Learned estimates of DFT results for possibly hypothetical materials (not first-principles results):

We ran ML-HSE06 + SOC on InP0.5625Sb0.4375/InP on In0.125Al0.875Sb(001) (remark: this method failed a lab check) and found that its band offset CBM(second layer) − CBM(first layer) is -0.02 eV.
We ran ML-HSE06 + SOC on the ZnS0.5625Se0.125Te0.3125/Cd0.875Mg0.125S0.875Se0.125 heterojunction, strained to InP (001) (remark: this method failed a lab check) and found that its band offset CBM(second layer) − CBM(first layer) is -0.65 eV.
We ran ML-HSE06 + SOC on the GaSb0.1875P0.8125/AlAs heterojunction, strained to GaAs (001) (remark: this method failed a lab check) and found that its band offset CBM(second layer) − CBM(first layer) is -0.10 eV.
We ran ML-HSE06 + SOC on the In0.6875Ga0.3125As0.25P0.75/InP heterojunction, strained to GaAs (001) (remark: this method failed a lab check) and found that its band offset CBM(second layer) − CBM(first layer) is -0.01 eV.
We ran ML-HSE06 + SOC on the Si0.21875Ge0.71875Sn0.0625/AlAs heterojunction, strained to InP (001) (remark: this method failed a lab check) and found that its band offset CBM(second layer) − CBM(first layer) is 0.23 eV.
When Al0.8125Ga0.1875N/In0.25Al0.5Ga0.25N on GaN(0001) is calculated with ML-HSE06 + SOC (remark: this method failed a lab check), the band offset CBM(second layer) − CBM(first layer) is -1.17 eV.
We ran ML-HSE06 + SOC on the GaP0.8125As0.1875/InP heterojunction, strained to InP (001) (remark: this method failed a lab check) and found that its band offset CBM(second layer) − CBM(first layer) is -0.06 eV.
When the Ga0.375Al0.625P/Al0.6875Ga0.3125As0.5625P0.4375 heterojunction, strained to In0.0625Al0.9375P (001) is calculated with ML-HSE06 + SOC (remark: this method failed a lab check), the band offset CBM(second layer) − CBM(first layer) is 0.06 eV.
When the In0.3125Ga0.6875As0.125Sb0.875/In0.625Ga0.375As0.625Sb0.375 heterojunction, strained to GaSb (001) is calculated with ML-HSE06 + SOC (remark: this method failed a lab check), the band offset CBM(second layer) − CBM(first layer) is -0.42 eV.
We ran ML-HSE06 + SOC on the In0.375Al0.625As0.375Sb0.625/Mg0.375Hg0.625Se heterojunction, strained to GaSb (001) (remark: this method failed a lab check) and found that its band offset CBM(second layer) − CBM(first layer) is -1.11 eV.
When the GaN/Zn0.75Cd0.25O heterojunction, strained to GaN (10−10) is calculated with ML-HSE06 + SOC (remark: this method failed a lab check), the band offset CBM(second layer) − CBM(first layer) is -0.86 eV.
When the AlSb0.1875As0.8125/Al0.6875In0.3125As heterojunction, strained to GaAs (001) is calculated with ML-HSE06 + SOC (remark: this method failed a lab check), the band offset CBM(second layer) − CBM(first layer) is 0.15 eV.